Machine-learning estimates, not calculations

sinoite (Si2N2O), substitutional Ge on the Si site immediately neighbouring Ca occupying one Si site
functional: surrogate HSE06
remark: shallow levels aren't counted
transition level above valence band (+1/0): 0.62 eV

cubic CeO2, Ga substituting for Ce next to a V_Ce vacancy
functional: ML-HSE06
remark: shallow levels aren't counted
-3/-5 ionization level above the VBM: 1.82 eV

crystalline InGaZnO4, with Ga and Zn ordered in rows, nearest-neighbor pair of beryllium on the gallium site and aluminum in place of one indium atom
functional: surrogate HSE06
binding energy evaluated at the valence band's top: 0.08 eV

monoclinic ZrO2, F_i defect next to In on the Zr sublattice
functional: estimated HSE06
binding energy (positive if they attract) (In_Zr(-1) + F_i(-1) → In_Zr–F_i(-2)): -0.02 eV

rutile TiO2, Cr interstitial, q = +1
functional: estimated r2SCAN
kinetic barrier to long-range diffusion: 1.16 eV

wurtzite GaN, complex of a Be atom at an interstitial site and a F_i interstitial
functional: surrogate HSE06
complex binding energy, Be_i(+2) + F_i(-1) → Be_i–F_i(+1): 1.62 eV

silicon, I atom at an interstitial site in charge state +1
functional: estimated r2SCAN
activation energy for migration: 1.79 eV

beta-Ga2O3 (C2/m), Ti-on-Ga substitution and an extra Ga atom between lattice sites on neighbouring sites
functional: ML-predicted HSE06
remark: shallow levels aren't counted
(+3/+1) level measured from the valence band maximum: 3.63 eV

4H-SiC (P63mc), Bi_C-Ti_Si complex
functional: surrogate HSE06
remark: shallow levels aren't counted
transition level above valence band (0/-1): 2.66 eV

polar orthorhombic HfO2, Ag_Hf-B_Hf pair
functional: ML-HSE06
remark: shallow levels aren't counted
ε(+1/0) above the valence band maximum: 0.8 eV

InP, complex formed by a vanadium interstitial defect and a Zn-on-In substitution
functional: estimated DFT-HSE06
complex binding energy for Zn_In′ + vanadium_i^••• -> (Zn_In–vanadium_i)^•• (isolated defects minus complex): 1.32 eV

GaP (F-43m), Ca_Ga-V_Ga pair with charge -4, zinc-blende
functional: ML-estimated r2SCAN
diffusion barrier: 2.23 eV